According to ML-r2SCAN with HSE06 band edges, v_Al in monoclinic Hg₃Al₂Se₆ in #5 (at the chemical potential limit most favorable to the defect) (remark: further charges may be stable) has a defect formation energy with E_F halfway between the VBM and CBM of 1.6 eV.
According to ML-r2SCAN+rVV10, the interface between Sb (0001) and SrF₂ (111) (remark: this method failed a lab check) has a reversible work per unit area to separate the interface into two free surfaces of 0.2 J m⁻².
At the ML model of the study of adsorption in HSE06 (starting from r2SCAN's structures) level, the monoclinic Cr₂BeSi(100) surface in #11 shows an adsorption energy E_ads of H at the HSE06 level of -0.6 eV.
According to ML-HSE06+SOC, In₀.₃₁₂₅Al₀.₆₈₇₅As/GaP₀.₃₁₂₅Sb₀.₆₈₇₅ grown on GaAs(001) (remark: this method failed a lab check) has a VBM of In₀.₃₁₂₅Al₀.₆₈₇₅As relative to GaP₀.₃₁₂₅Sb₀.₆₈₇₅ of -1.0 eV.
According to ML-r2SCAN+U, triclinic Ba₃Mg₂ZnFe₃F₂₁ in #1 (remark: without LO-TO splitting) has an ω_max(Γ) of 587 cm-1.
According to ML-r²SCAN, orthorhombic Zn₂VN₃ in #36 has an average LTC at 300 K excluding isotope scattering, from r2SCAN Boltzmann transport calculations of 28 W/mK.
According to ML-r2SCAN+U+rVV10, triclinic Y₁₆BiMo₁₅O₄₈ in #2 has a bulk elastic modulus of 184 GPa.
According to ML-r2SCAN+rVV10, quasi-harmonic to first order, tetragonal ordered Cs₀.₅Na₁.₅ZnGeO₄ in #87 has an average linear CTE at 300 K (r2SCAN) of 14 ppm/°C.
According to ML-r²SCAN, monoclinic Rb₂LiLa(BO₃)₂ in #14 has an estimated energy band gap of 4.7 eV.
According to ML-r2SCAN and r2SCAN+rVV10, monoclinic MgInBSe₄ in #12 has an ε_∞ of 6.6.
At the ML-r2SCAN+rVV10 with HSE06 band edges level, RbTmO₂ (0001) grown on RhF₃ (0001) (remark: 4f levels left out) shows a VBM of RbTmO₂ relative to RhF₃ of 0.9 eV.
At the ML-r2SCAN+rVV10 level, amorphous S90Mg10 oxide (remark: a learned potential made the glass) shows an energy of formation from the elements of -1.8 eV/atom.
At the ML-r2SCAN+rVV10 level, a-(HfO₂)₀.₈₂(SrO)₀.₁₈ (remark: a learned potential made the glass) shows a dens. of 8.5 g cm⁻³.
At the ML-r2SCAN+U level, monoclinic Na₄NbSnO₆ in #5 shows a hole effective mass of 9 m_e.
According to ML-r²SCAN, Zr2PdCr in Pmc21 has an estimated energy band gap of 0.0 eV.
At the ML-r2SCAN+rVV10 level, NiAs (10-10) on Sc₂Si₂O₇ (110) (remark: this method failed a lab check) shows a work per unit area to separate the interface into two free surfaces of 0.4 J m⁻².